README: all listed values are machine-learned estimates of what the stated method would give and should not be cited as calculations or measurements. Some random noise has been added.

Based on ML-predicted r2SCAN+rVV10, the film-substrate work of separation (including relaxation, with the impurity remaining on the surface where it is more stable) for the Sn(100)/rock salt-type TaC(001) stack with 1.0e15 S atoms per square centimetre between the layers (remark: this method has passed no lab check, and failed one on pairs that react) is estimated at 0.9 J/m².
[ML-predicted r2SCAN] The relaxed work of separation (cost per unit area of detaching the film, with the impurity on the more favourable face) for Rh(111) deposited over Cl impurities at 1.0e15 cm⁻² on TiO2(101) (rutile structure) (remark: not checked against measurements) is 0.1 J/m².
The value we adopt for the ML-predicted r2SCAN segregation energy per atom (most stable interface position minus a position inside the semiconductor) of interstitial Zn located at the Si(001)/VN boundary (remark: an idealized interface) is about -1.73 eV.
With ML-predicted HSE06, the binding energy of the added interstitial for silicon containing an extra Sc atom between lattice sites attached to a vacant site bordered by two Te in substitutional positions (remark: all defects neutral) is 2.2 eV.
If ML-predicted HSE06 is used for Y at a site normally held by Si paired with Pd substituting for Si at nearest-neighbour distance in SiGe, ordered as zinc blende (the real alloy is random), the resulting pairing energy (isolated neutral defects minus neutral pair, positive if bound) is 1.3 eV.
Result for S at an interstitial site immediately neighbouring substitutional Nb on the Al site in zinc-blende AlAs, ML-predicted HSE06 level, binding energy (drop in energy from two distant neutral defects to one neutral pair): 2.8 eV.
The interface segregation energy (lowest-energy interface site minus semiconductor bulk site) obtained with ML-predicted r2SCAN for a substitutional C atom where Ni2Si meets Ge(111) (remark: an idealized interface) is -0.32 eV.
Next is Se substituting for Si at the interface between ZrSi2 and SiGe(001) (remark: an idealized interface), where ML-predicted r2SCAN puts the segregation energy (dopant energy at the best interface site minus that inside the semiconductor) at about -2.4 eV.
System: a vacant site bordered by three N and one Te in substitutional positions in germanium; functional: ML-predicted HSE06; full dissociation energy (cost of separating the cluster into a vacancy and individual dopants, all neutral): 8.1 eV.
